Ga0.8125In0.1875N/Zn0.875Mg0.125O grown on AlN(0001) / ML-HSE06 + spin-orbit coupling (remark: this method failed a lab check) / electron barrier from the first layer into the second: 0.36 eV
Ra5Ta4O15 (P-3m1) / ML-DFT (r2SCAN) / mean lattice thermal conductivity with one isotope of each element at 300 K by the Boltzmann equation in r2SCAN: 3.04 W/(m K)
(10-10)-oriented Mg1 Sc1 Se4 Ta2 surface (No. 164) / ML-RPBE / adsorption energy of H by RPBE: -0.63 eV
La3 Mg2 Sn4 (No. 12) / ML-DFT (r2SCAN) / estimated band gap: 0.00 eV
(101)-oriented Ca1 H4 O4 Sr1 surface (No. 2), from the bulk band edges / ML-DFT (r2SCAN) / ionization energy: 5.65 eV
FrLiMgTe2 (I-4m2) / ML-r2SCAN+rVV10 / shear modulus: 12.3 GPa
ordered SnSe0.5S0.5 (No. 26) / ML-r2SCAN+rVV10 / hole mass: 0.47 m_e
C8H9IF3NO (No. 1) / ML-hybrid DFT (HSE06) / estimated band gap: 5.06 eV
melt-quenched amorphous Nb21.7Zr8O70.3 / ML-DFT (r2SCAN) (remark: a learned potential made the glass) / static dielectric constant: 23.2
V(110) bonded to scheelite-type SrMoO4(001) / ML-r2SCAN+rVV10 with HSE06 band edges / electron barrier: 0.68 eV
melt-quenched amorphous Zr13Si12.6Ca11.5O62.8 / ML-r2SCAN+rVV10 (remark: a learned potential made the glass) / density: 3.68 g/cm³
a-SiO2/a-HfO2 interface with V–La oxide interlayer (cation ratio 75:25) / ML-DFT (r2SCAN) (remark: a learned potential made the glass; this method failed a lab check; the HfO2 is largely crystalline) / threshold shift: -0.323 V
Al2 Ni2 Se5 (No. 164), at 300 K / ML-DFT (r2SCAN) / isotopically pure lattice thermal conductivity: 8.6 W/(m K)
ordered GeSe0.875S0.125 (No. 9), Se-site F (F_Se), in the growth that favours it most / ML-r2SCAN+rVV10 with HSE06 band edges (remark: further charges may be stable) / formation energy with Fermi level in mid gap: 1.34 eV
O1 Sb2 Se2 (No. 2), Sb-site Te (Te_Sb) / ML-r2SCAN+rVV10 with HSE06 band edges (remark: further charges may be stable) / transition level above valence band (+1/0): 1.43 eV
Ba1 F2 In1 La1 O3 (No. 14), at 300 K / ML-DFT (r2SCAN) / isotopically pure lattice thermal conductivity: 1.57 W/(m K)